Neural-network predictions for known or invented materials

- Cr (110)/monolayer SnS contact: ML-r2SCAN+rVV10 with HSE06 band edges (remark: this method failed a lab check) n-type Schottky barrier height 0.96 eV
- monolayer GeSe on Ru(10-10): ML-r2SCAN+rVV10 with HSE06 band edges (remark: this method failed a lab check) n-type Schottky barrier height 0.67 eV
- PtTe/monolayer BiOI contact: ML-r2SCAN+rVV10 with HSE06 band edges (remark: this method failed a lab check) n-type Schottky barrier height -0.03 eV
- Ti₃C₂Cl₂/monolayer SnO contact: ML-r2SCAN+rVV10 with HSE06 band edges (remark: this method failed a lab check) n-type Schottky barrier height 2.50 eV
- Sn (100)/monolayer ZrS₃ contact: ML-r2SCAN+rVV10 with HSE06 band edges (remark: this method failed a lab check) n-type Schottky barrier height 0.11 eV
- Ti₂CCl₂/monolayer MoS₂ contact: ML-r2SCAN+rVV10 with HSE06 band edges (remark: this method failed a lab check) n-type Schottky barrier height 0.56 eV
- Pt (100)/monolayer PtTe₂ contact: ML-r2SCAN+rVV10 with HSE06 band edges (remark: this method failed a lab check) n-type Schottky barrier height 1.00 eV
- monolayer MoTe2 on Tl(0001): ML-r2SCAN+rVV10 with HSE06 band edges (remark: this method failed a lab check) n-type Schottky barrier height 0.35 eV
- AuIn₂ (111)/monolayer SnSe₂ contact: ML-r2SCAN+rVV10 with HSE06 band edges (remark: this method failed a lab check) n-type Schottky barrier height 0.04 eV
- monolayer PtSe2 on AuAl2(111): ML-r2SCAN+rVV10 with HSE06 band edges (remark: this method failed a lab check) n-type Schottky barrier height 0.88 eV
- Pb (100)/monolayer Bi₂Te₃ contact: ML-r2SCAN+rVV10 with HSE06 band edges (remark: this method failed a lab check) n-type Schottky barrier height -0.73 eV
- ZrSiTe/monolayer MoSe₂ contact: ML-r2SCAN+rVV10 with HSE06 band edges (remark: this method failed a lab check) n-type Schottky barrier height 1.16 eV
- Cu (110)/monolayer ZrS₃ contact: ML-r2SCAN+rVV10 with HSE06 band edges (remark: this method failed a lab check) n-type Schottky barrier height 0.22 eV
- IrTe₂/monolayer WSSe (S side down) contact: ML-r2SCAN+rVV10 with HSE06 band edges (remark: this method failed a lab check) n-type Schottky barrier height 0.85 eV
- monolayer PtS2 on Ag(100): ML-r2SCAN+rVV10 with HSE06 band edges (remark: this method failed a lab check) n-type Schottky barrier height 0.82 eV
- NbS₂/monolayer ZrSe₂ contact: ML-r2SCAN+rVV10 with HSE06 band edges (remark: this method failed a lab check) n-type Schottky barrier height 1.05 eV
- Cd (0001)/monolayer Bi₂Te₃ contact: ML-r2SCAN+rVV10 with HSE06 band edges (remark: this method failed a lab check) n-type Schottky barrier height -0.80 eV
- Ir (111)/monolayer antimonene contact: ML-r2SCAN+rVV10 with HSE06 band edges (remark: this method failed a lab check) n-type Schottky barrier height 0.98 eV
- Td-WTe₂/monolayer MoSe₂ contact: ML-r2SCAN+rVV10 with HSE06 band edges (remark: this method failed a lab check) n-type Schottky barrier height 0.84 eV
- CoSi₂ (110)/monolayer SnO contact: ML-r2SCAN+rVV10 with HSE06 band edges (remark: this method failed a lab check) n-type Schottky barrier height 1.59 eV
- NbS₂/monolayer PdS₂ contact: ML-r2SCAN+rVV10 with HSE06 band edges (remark: this method failed a lab check) n-type Schottky barrier height 1.66 eV
- Os (0001)/monolayer InSe contact: ML-r2SCAN+rVV10 with HSE06 band edges (remark: this method failed a lab check) n-type Schottky barrier height 0.74 eV
- Ir (111)/monolayer MoSSe (S side down) contact: ML-r2SCAN+rVV10 with HSE06 band edges (remark: this method failed a lab check) n-type Schottky barrier height 0.71 eV
- Ru (0001)/monolayer WSi₂N₄ contact: ML-r2SCAN+rVV10 with HSE06 band edges (remark: this method failed a lab check) n-type Schottky barrier height 0.99 eV
- Y (0001)/monolayer HfS₂ contact: ML-r2SCAN+rVV10 with HSE06 band edges (remark: this method failed a lab check) n-type Schottky barrier height 0.32 eV
- Ca₂N/monolayer MoSSe (Se side down) contact: ML-r2SCAN+rVV10 with HSE06 band edges (remark: this method failed a lab check) n-type Schottky barrier height 0.44 eV
- Cu (110)/monolayer HfS₂ contact: ML-r2SCAN+rVV10 with HSE06 band edges (remark: this method failed a lab check) n-type Schottky barrier height 0.27 eV
- ZrSiS/monolayer WSi₂N₄ contact: ML-r2SCAN+rVV10 with HSE06 band edges (remark: this method failed a lab check) n-type Schottky barrier height 1.91 eV
- CoSi₂ (110)/monolayer PtS₂ contact: ML-r2SCAN+rVV10 with HSE06 band edges (remark: this method failed a lab check) n-type Schottky barrier height 1.10 eV
- Ir (100)/monolayer WSSe (Se side down) contact: ML-r2SCAN+rVV10 with HSE06 band edges (remark: this method failed a lab check) n-type Schottky barrier height 1.12 eV
- Pt (110)/monolayer SnSe₂ contact: ML-r2SCAN+rVV10 with HSE06 band edges (remark: this method failed a lab check) n-type Schottky barrier height 0.12 eV
- TiS₂/monolayer WSe₂ contact: ML-r2SCAN+rVV10 with HSE06 band edges (remark: this method failed a lab check) n-type Schottky barrier height 1.91 eV